Surrogate-model predictions

Formula; Symmetry; Case; Functional; Remark; Result
Mo; Im-3m; O migration by the vacancy mechanism, bcc, on Mo's site, paired with a vacancy of Mo; ML-r2SCAN; -; migration barrier 1.23 eV
monoclinic ZrO2; P21/c; beryllium at a zirconium site next to tungsten on the zirconium site; ML-predicted HSE06; shallow levels aren't counted; location of ε(0/-1) above the valence band edge 3.47 eV
MgO; Fm-3m; nearest-neighbor pair of an In_Mg substitution and a C atom occupying a Mg site; ML-predicted HSE06; shallow levels aren't counted; -1/-2 charge-state transition energy above the VBM 5.54 eV
cubic GaAs; -; Te_As-Ti_Ga pair; ML-HSE06; shallow levels aren't counted; transition level below conduction band (+2/+1) 1.14 eV
wurtzite AlN; -; As on N's site next to interstitial Na; ML-HSE06; shallow levels aren't counted; transition level above valence band (+4/+3) 0.09 eV
monoclinic HfO2; -; Ta on the Hf sublattice directly beside the Se-on-O substitution; ML-HSE06; shallow levels aren't counted; depth of the -1/-2 level below the CBM 0.06 eV
α-quartz SiO2; -; complex of the Li interstitial and As on the Si sublattice at nearest-neighbour separation; ML-predicted HSE06; -; binding energy associated with As_Si(+1) + Li_i(+1) → As_Si–Li_i(+2) -1.31 eV
crystalline InGaZnO4, with Ga and Zn ordered in rows; -; substitutional Na on the Ga sublattice paired with a Zr_Ga substitution; ML-HSE06; shallow levels aren't counted; transition level above valence band (0/-1) 0.69 eV
h-BN; P63/mmc; substitutional Se on the N sublattice next to a K interstitial; ML-predicted HSE06; -; neutral-state association energy 2.58 eV
4H-SiC; -; single Zn atom replacing Si adjacent to interstitial F; ML-HSE06; -; binding energy evaluated at the conduction band's bottom -0.76 eV
CaF2; Fm-3m; migration of interstitial tantalum, fluorite-type, charge +3; estimated HSE06; -; migration barrier 2.32 eV
ZB InP; -; complex of an extra, interstitial cobalt atom and an extra, interstitial hydrogen atom; ML-estimated HSE06; shallow levels aren't counted; location of ε(+2/0) above the valence band edge 0.78 eV
Ge; Fd-3m; Se substituting Ge and migrating via a Ge vacancy in the -2 charge state, diamond-cubic; surrogate HSE06; -; rate-limiting migration barrier 1.39 eV
α-Al2O3; R-3c; nearest-neighbour pair of one K atom in an interstitial position and substitutional Zr on the Al site; ML-estimated HSE06; -; binding energy, neutral complex from neutral partners 1.88 eV
hcp Ti; -; substitutional Li on the Ti sublattice diffusing with a Ti vacancy; ML-estimated r2SCAN; -; energy barrier for diffusion (excluding formation) 0.71 eV
zinc-blende CdTe; -; P(i) with charge +3; ML-r2SCAN; -; migration enthalpy 1.05 eV
molybdenite (MoS2); P63/mmc; complex of Mn at a Mo site and a Zr_Mo substitution; surrogate HSE06; -; energy gain upon Mn_Mo(0) + Zr_Mo(-2) → Mn_Mo–Zr_Mo(-2) 0.01 eV
bixbyite Y2O3; -; extra Be atom between lattice sites adjacent to an interstitial Cu atom; ML-HSE06; -; binding energy, neutral complex from neutral partners 0.49 eV
β-Si3N4; -; N monovacancy with the Zn_Si substitutional defect as its nearest neighbour; ML-predicted HSE06; shallow levels aren't counted; transition level below conduction band (-2/-3) 0.91 eV
Hf0.5Zr0.5O2 in hafnia's polar orthorhombic form, with Hf and Zr in alternate (001) planes; -; yttrium substituting for hafnium beside a B_Zr substitution; ML-HSE06; -; binding energy for E_F pinned at the host's own trapped hole's level 1.06 eV
SnO2; P42/mnm; interstitial Ge atom in charge state +4, rutile; estimated r2SCAN; -; diffusion barrier 0.45 eV
tetragonal GeO2; -; complex of Ba substituting for Ge and a H_i interstitial; estimated HSE06; -; binding energy (positive if they attract) (Ba_Ge(0) + H_i(+1) → Ba_Ge–H_i(+1)) 0.9 eV
W; Im-3m; Bi_W–V_W pair, bcc; estimated r2SCAN; -; long-range migration barrier 2.27 eV
bixbyite In2O3; Ia-3; Mo-on-In substitution paired with Lu occupying one In site at nearest-neighbour distance; ML-HSE06; -; binding energy (positive if they attract) (Lu_In(0) + Mo_In(+3) → Lu_In–Mo_In(+3)) 0.09 eV